ML estimates for real and hypothetical materials

ML-r2SCAN gives Mg/a-SiO2 (remark: a learned potential made the glass; this method failed a lab check) an effective work function of 3.37 eV.
ML-r2SCAN+rVV10 predicts that Ba3Bi2MgO9 (space group P63/mmc) has a shear modulus of 55 GPa.
ML-r2SCAN+rVV10 with HSE06 band edges gives O replacing S in PS2 (space group C2/m) (at the defect's most favorable μ limit) (remark: further charges may be stable) a formation energy with Fermi level in mid gap of 0.48 eV.
ML-r2SCAN predicts that Ba4Al3BRu3Pt4 (space group I4/mmm) has a predicted band gap of 0.00 eV.
ML-r2SCAN+rVV10 predicts that C15H10F3N5O2 (space group P-1) has a formation energy of -0.22 eV per atom.
ML-r2SCAN+rVV10 gives Zn0.42In0.32Si0.26Ox glass (remark: a learned potential made the glass) a Young's modulus of 90 GPa.
ML-r2SCAN predicts that a neutral vacant Mn site in Zn3MnVN4 (space group Cm) (under manganese-rich conditions) has a formation energy of 2.19 eV.
ML-r2SCAN+U+rVV10 predicts that Zn(NbO4)F (space group Cm) has a predicted band gap of 3.01 eV.